Estimated by a model fitted to DFT

| Formula | Symmetry | System | Method | Result |
|---|---|---|---|---|
| germanium | - | interstitial Ni paired with Te occupying one Ge site at nearest-neighbour distance | surrogate HSE06 | binding energy for Te_Ge(+2) + Ni_i(0) + e⁻ → Te_Ge–Ni_i(+1) -0.01 eV |
| alpha-quartz SiO2 | P3221 | Mg substituting for Si and a single O interstitial side by side | ML-estimated HSE06 | pair binding energy for a Fermi level at mid-gap 1.11 eV |
| bulk 2H-MoS2 | - | Nb replacing a Mo atom paired with Si on the Mo site | surrogate HSE06 | pair binding energy at total charge -1 0 eV |
| polar orthorhombic HfO2 | - | As on Hf's site next to interstitial N | ML-estimated HSE06 | binding energy of the complex formed via As_Hf(+1) + N_i(+3) → As_Hf–N_i(+4) 0.73 eV |
| m-ZrO2 | - | nearest-neighbour configuration of Ni at an interstitial site and one Zr atom in an interstitial position | estimated HSE06 | binding energy (positive if they attract) (Ni_i(+1) + Zr_i(+4) → Ni_i–Zr_i(+5)) -0.55 eV |
| zincblende zinc sulfide | F$\bar{4}$3m | defect pair of interstitial vanadium and chlorine at the sulfur position | ML-predicted HSE06 | complex binding energy ((Cl$_\text{S}$–vanadium$_\text{i}$)[+1] from Cl$_\text{S}$[+1] + vanadium$_\text{i}$[0], isolated defects minus complex) 0.29 eV |
| ZrSiO4 | I41/amd | single In atom replacing Si as a nearest neighbour of the N interstitial | estimated HSE06 | energy lowering upon pairing, In_Si(-1) + N_i(+2) → In_Si–N_i(+1) 1.22 eV |
| cuprite Cu2O | - | calcium replacing a copper atom next to niobium at a copper site | surrogate HSE06 | energy released by the reaction Ca_Cu(+1) + Nb_Cu(+1) → Ca_Cu–Nb_Cu(+2) -0.13 eV |
| 4H-SiC | P63mc | Mn on Si's site next to O on C's site | ML-estimated HSE06 | binding energy when E_F lies at mid-gap 2.17 eV |
| rutile GeO2 | - | nearest-neighbor pair of a vacancy on the Ge site and Zr on the Ge site | ML-predicted HSE06 | pair binding energy (Zr_Ge(0) + v_Ge(-4) → Zr_Ge–v_Ge(-4)) 0.73 eV |
| Hf0.5Zr0.5O2 in hafnia's polar orthorhombic form, with Hf and Zr in alternate (001) planes | - | nearest-neighbor pair of substitutional F on the O sublattice and an Ag atom occupying a Zr site | ML-predicted HSE06 | neutral binding energy 5.16 eV |
| wurtzite GaN | - | N_i-Na_i pair | ML-predicted HSE06 | binding energy with the Fermi level at the conduction band's bottom 1.22 eV |
| w-AlN | - | substitutional Se on the N site immediately neighbouring C occupying one N site | ML-HSE06 | charge-conserving binding energy for C_N(-1) + Se_N(+1) → C_N–Se_N(0) 0.65 eV |
| zinc-blende GaAs | - | Sc_Ga substitution beside B at a Ga site | estimated HSE06 | binding energy associated with B_Ga(0) + Sc_Ga(0) → B_Ga–Sc_Ga(0) 0.06 eV |
| diamond cubic Si | Fd-3m | F interstitial paired with interstitial Li | ML-HSE06 | binding energy (positive if they attract) (Fermi level at the valence band's top) -0.14 eV |
| monoclinic Ga2O3 | - | Mo atom occupying a Ga site next to a Na atom at an interstitial site | surrogate HSE06 | pair binding energy (Mo_Ga(0) + Na_i(+1) → Mo_Ga–Na_i(+1)) 0.09 eV |
| InGaZnO4 | P2/m | complex of Ca on the Zn sublattice and the Sr_In substitutional defect at nearest-neighbour separation, an ordered alloy | surrogate HSE06 | binding energy (attraction positive) for Ca_Zn(0) + Sr_In(+1) → Ca_Zn–Sr_In(+1) 0.14 eV |
| zinc-blende ZnTe | - | complex of N in place of one Te atom and substitutional Sr on the Zn sublattice | surrogate HSE06 | binding energy evaluated at the valence band's top 0.62 eV |
| bixbyite In2O3 | - | O_i interstitial beside an As atom occupying an In site | surrogate HSE06 | defect-pair binding energy for As_In(0) + O_i(0) → As_In–O_i(0) 1.89 eV |
| zinc-blende SiGe | - | P occupying one Ge site adjacent to a single Na interstitial, an ordered alloy | ML-predicted HSE06 | E_B (neutral) 0.24 eV |
| bulk 2H-WSe2 | - | Mn_i defect next to Re on the W sublattice | estimated HSE06 | binding energy associated with Re_W(+1) + Mn_i(+1) → Re_W–Mn_i(+2) 0.23 eV |
| wurtzite ZnO | - | Ag on Zn's site next to Br on O's site | estimated HSE06 | binding energy when E_F lies at mid-gap 0.81 eV |
| bulk hexagonal BN | - | nearest-neighbor pair of a vacant B site and Ta in place of one B atom | ML-predicted HSE06 | binding energy (positive if they attract) (between neutral defects) 5.96 eV |
| hexagonal La2O3 | P-3m1 | Sr substituting for La with the Se_O substitutional defect as its nearest neighbour | surrogate HSE06 | binding energy (positive if they attract) (Fermi level at mid-gap) 0.21 eV |
| anatase TiO2 | I41/amd | C on O's site next to F on O's site | ML-predicted HSE06 | binding energy (positive if they attract) (Fermi level at the conduction band's bottom) 0.28 eV |
| orthorhombic Si2N2O | - | complex of Cd at a Si site and a Mg_Si substitution | surrogate HSE06 | binding energy at E_F = the valence band's top 0.94 eV |
| β-Si3N4 | P63/m | Na on the Si site next to an extra, interstitial Fe atom | surrogate HSE06 | binding energy (positive if they attract) (Na_Si(0) + Fe_i(+1) → Na_Si–Fe_i(+1)) 2.69 eV |
| zinc-blende InP | F-43m | As_In-O_P complex | ML-predicted HSE06 | binding energy with pair and constituents neutral 1.18 eV |
| α-Al2O3 | R-3c | Ag_Al substitutional defect next to P on the O sublattice | ML-HSE06 | binding energy (positive if they attract) (Ag_Al(0) + P_O(+4) → Ag_Al–P_O(+4)) 4.52 eV |
| litharge-type SnO | - | 1NN complex of the Cl_i defect with Ga on the Sn sublattice | surrogate HSE06 | binding energy for E_F pinned at mid-gap 0.75 eV |